{"formula": "crystalline Hf3NbC4/HfO2 interface, with 7 interfacial O atoms per nm²", "xc": "ML-r2SCAN", "remark": "a learned potential made the glass", "work of adhesion Wad for rigid separation [J/m²]": 2.8}
{"formula": "crystalline Rh3Pt/HfSiO4 interface", "xc": "ML-r2SCAN", "remark": "a learned potential made the glass", "work of adhesion Wad for rigid separation [J/m²]": 0.8}
{"formula": "crystalline MoSnC2/Al2O3 interface, with 7 interfacial O atoms per nm²", "xc": "ML-r2SCAN", "remark": "a learned potential made the glass", "work of adhesion Wad for rigid separation [J/m²]": 1.8}
{"formula": "Ta3Tc/ZrO2 interface", "xc": "ML-r2SCAN", "remark": "a learned potential made the glass", "work of adhesion Wad for rigid separation [J/m²]": 3.6}
{"formula": "Ni3Ta/HfSiO4 interface", "xc": "ML-r2SCAN", "remark": "a learned potential made the glass", "work of adhesion Wad for rigid separation [J/m²]": 1.3}
{"formula": "CaAu/HfO2 interface", "xc": "ML-r2SCAN", "remark": "a learned potential made the glass", "work of adhesion Wad for rigid separation [J/m²]": 2.3}
{"formula": "crystalline NbCd/Al2O3 interface, with 7 interfacial O atoms per nm²", "xc": "ML-r2SCAN", "remark": "a learned potential made the glass", "work of adhesion Wad for rigid separation [J/m²]": 2.2}
{"formula": "Y3Be/ZrO2 interface", "xc": "ML-r2SCAN", "remark": "a learned potential made the glass", "work of adhesion Wad for rigid separation [J/m²]": 4.6}
{"formula": "Ni3Al/ZrO2 interface, with 7 interfacial O atoms per nm²", "xc": "ML-r2SCAN", "remark": "a learned potential made the glass", "work of adhesion Wad for rigid separation [J/m²]": 3.7}
{"formula": "Mn3Co/Al2O3 interface, with 2 interfacial O atoms per nm²", "xc": "ML-r2SCAN", "remark": "a learned potential made the glass", "work of adhesion Wad for rigid separation [J/m²]": 2.0}
{"formula": "Ni3Be/ZrO2 interface", "xc": "ML-r2SCAN", "remark": "a learned potential made the glass", "work of adhesion Wad for rigid separation [J/m²]": 2.4}
{"formula": "crystalline MoZrC2/SiO2 interface", "xc": "ML-r2SCAN", "remark": "a learned potential made the glass", "work of adhesion Wad for rigid separation [J/m²]": 0.9}